Neural-network predictions for real and hypothetical materials (not first-principles results):

Fe2Ti2O5S2 [I4/mmm] was studied in ML-r²SCANh (remark: without LO-TO splitting), where its highest optical phonon frequency at Γ equals 873 1/cm.

Tc5Fe [Cmmm] was studied in ML-r²SCAN (remark: without LO-TO splitting), where its highest optical phonon frequency at Γ equals 250 1/cm.

Within ML-r²SCAN, Ba3HfTi2As6 [I-4m2] (remark: without LO-TO splitting) is found to have a highest optical phonon frequency at Γ of 310 1/cm.

Ba2Li2OSF2 [Cmm2] was studied in ML-r²SCAN (remark: without LO-TO splitting), where its highest optical phonon frequency at Γ equals 505 1/cm.

ZnBeS2 [I-42d] was studied in ML-r²SCAN (remark: without LO-TO splitting), where its highest optical phonon frequency at Γ equals 562 1/cm.

Y5B14C2 [P-6] was studied in ML-r²SCAN (remark: without LO-TO splitting), where its highest optical phonon frequency at Γ equals 1231 1/cm.

Ag2TcI6 [C2/c] was studied in ML-r²SCAN+rVV10 (remark: without LO-TO splitting), where its highest optical phonon frequency at Γ equals 198 1/cm.

Within ML-r²SCAN, RaNi2WO6(O2) [P2/m] (remark: without LO-TO splitting) is found to have a highest optical phonon frequency at Γ of 854 1/cm.

Mg2Zn6TeSe7 [I-42d] was studied in ML-HSEsol (remark: without LO-TO splitting), where its highest optical phonon frequency at Γ equals 310 1/cm.

Within ML-r²SCAN, LaCaPO [P4/nmm] (remark: without LO-TO splitting) is found to have a highest optical phonon frequency at Γ of 450 1/cm.

Within ML-r²SCAN+rVV10, ordered GeSe0.875S0.125 [Cc] (remark: without LO-TO splitting) is found to have a highest optical phonon frequency at Γ of 281 1/cm.

Within ML-r²SCAN+U, ScVO(PO4) [P-1] (remark: without LO-TO splitting) is found to have a highest optical phonon frequency at Γ of 1053 1/cm.